Machine-learning estimates, not calculations

{"formula": "HfO2", "sg": "P21/c", "case": "Au migration by the interstitial mechanism, monoclinic, charge +1", "xc": "ML-predicted HSE06", "migration barrier [eV]": 2.36}